Surrogate-model predictions

## monoclinic K3Al4Sn15Te2Au [Cc, No. 9]
ML-r2SCAN meta-GGA results
ε_elec from r2SCAN: 17

## Ba2SrFe2O6 [R3m]
ML-r2SCAN+U and HSE06 results
high-frequency dielectric constant ε∞: 4.2

## monoclinic Si3B10C [Cm, No. 8]
ML-r2SCAN meta-GGA results
ε_elec from r2SCAN: 8

## orthorhombic InNb3O9 [Pmc21, No. 26]
ML-r2SCAN meta-GGA results
high-frequency dielectric constant ε∞: 5.4

## chalcopyrite MgSnP2
ML-r2SCAN meta-GGA results
ε_elec from r2SCAN: 8

## rhombohedral Na2UTiO6 [R3, No. 146]
ML-r2SCAN meta-GGA results
high-frequency dielectric constant ε∞: 4.4

## tetragonal KNaLaNbO5 [P4/nmm, No. 129]
ML-r2SCAN meta-GGA results
high-frequency dielectric constant ε∞: 3.4

## AgF2 [I212121]
ML-HSE06 hybrid DFT results
high-frequency dielectric constant ε∞: 3.5

## monoclinic In3O3(NbO4) [C2/m, No. 12]
ML-r2SCAN meta-GGA results
high-frequency dielectric constant ε∞: 4.5

## CdMgTe2 [Pna21]
ML-HSE06 hybrid DFT results
high-frequency dielectric constant ε∞: 5.8

## tetragonal MgNb2Hg2O7 [P41212, No. 92]
ML-HSE06 hybrid DFT results
high-frequency dielectric constant ε∞: 5.1

## monoclinic Mn4(PO4)3 [Cc, No. 9]
ML-HSE06 hybrid DFT results
high-frequency dielectric constant ε∞: 3.5